Predictions of a model fitted to DFT for known or invented materials (not first-principles results).

| Crystal | Symmetry | Functional | Result |
|---|---|---|---|
| V3MnFe2C | Fd-3m | ML-r2SCAN | plasma energy 1.7 eV |
| BaSiO3(001)/HfS3(001) | - | ML-r²SCAN+rVV10 with HSE06 band edges | valence-band edge of BaSiO3 above that of HfS3 0.0 eV |